{"formula": "Co3NiAs4", "sg": "P2/m, No. 10", "xc": "ML-r2SCAN", "rms Fermi velocity [×10⁵ m/s]": 4.82}
{"formula": "La2AcSbAs2O2", "sg": "P-4m2", "xc": "ML-r2SCAN", "rms Fermi velocity [×10⁵ m/s]": 5.30}
{"formula": "Zr2Nb6In", "sg": "I4/mmm", "xc": "ML-r2SCAN", "rms Fermi velocity [×10⁵ m/s]": 3.19}
{"formula": "Sc2AuSe", "sg": "Pmm2, No. 25", "xc": "ML-r2SCAN", "rms Fermi velocity [×10⁵ m/s]": 3.90}
{"formula": "Mg5AgGa6", "sg": "Immm, No. 71", "xc": "ML-r2SCAN", "rms Fermi velocity [×10⁵ m/s]": 12.4}
{"formula": "Mg2Sc17Sn3Pt2", "sg": "P-62m, No. 189", "xc": "ML-r2SCAN", "rms Fermi velocity [×10⁵ m/s]": 1.81}
{"formula": "NdEuThIn4Ni5", "sg": "Pmmm, No. 47", "xc": "ML-r2SCAN", "rms Fermi velocity [×10⁵ m/s]": 2.91}
{"formula": "Pd2InO4", "sg": "I41/a, No. 88", "xc": "ML-r2SCAN", "rms Fermi velocity [×10⁵ m/s]": 3.58}
{"formula": "V4CuAuC2", "sg": "P-6m2, No. 187", "xc": "ML-r2SCAN", "rms Fermi velocity [×10⁵ m/s]": 2.92}
{"formula": "GaBe12", "sg": "I4/mmm, No. 139", "xc": "ML-r2SCAN", "rms Fermi velocity [×10⁵ m/s]": 8.4}
{"formula": "NbMo2B4", "sg": "Immm", "xc": "ML-r2SCAN", "rms Fermi velocity [×10⁵ m/s]": 6.17}
{"formula": "Mg3Sc2Cu4SbPd12", "sg": "R3, No. 146", "xc": "ML-r2SCAN", "rms Fermi velocity [×10⁵ m/s]": 4.95}
{"formula": "Mn2Rh8Te", "sg": "C2/m, No. 12", "xc": "ML-r2SCAN", "rms Fermi velocity [×10⁵ m/s]": 1.89}
{"formula": "CaSc2InZn4", "sg": "R-3m, No. 166", "xc": "ML-r2SCAN", "rms Fermi velocity [×10⁵ m/s]": 4.84}
{"formula": "Y4RhAl3", "sg": "Pmm2, No. 25", "xc": "ML-r2SCAN", "rms Fermi velocity [×10⁵ m/s]": 3.23}
{"formula": "Hf5Ta5Ge6", "sg": "Amm2, No. 38", "xc": "ML-r2SCAN", "rms Fermi velocity [×10⁵ m/s]": 3.12}
{"formula": "IrPt6Sb", "sg": "P4/mmm, No. 123", "xc": "ML-r2SCAN", "rms Fermi velocity [×10⁵ m/s]": 2.67}
{"formula": "PaMn3Al13V6", "sg": "Pm-3, No. 200", "xc": "ML-r2SCAN", "rms Fermi velocity [×10⁵ m/s]": 1.69}
{"formula": "Ag14ZnSb", "sg": "Amm2, No. 38", "xc": "ML-r2SCAN", "rms Fermi velocity [×10⁵ m/s]": 8.7}
{"formula": "Sc3HfTi2Sb6", "sg": "C2/m, No. 12", "xc": "ML-r2SCAN", "rms Fermi velocity [×10⁵ m/s]": 4.00}
{"formula": "TbRhSi3", "sg": "I4mm, No. 107", "xc": "ML-r2SCAN", "rms Fermi velocity [×10⁵ m/s]": 6.75}
{"formula": "Mn2Ni3Pd3", "sg": "Pmmm, No. 47", "xc": "ML-r2SCAN", "rms Fermi velocity [×10⁵ m/s]": 5.16}
{"formula": "CaHo3S4", "sg": "Cmmm", "xc": "ML-r2SCAN", "rms Fermi velocity [×10⁵ m/s]": 8.1}
{"formula": "CaCoZn2", "sg": "R-3m, No. 166", "xc": "ML-r2SCAN", "rms Fermi velocity [×10⁵ m/s]": 4.35}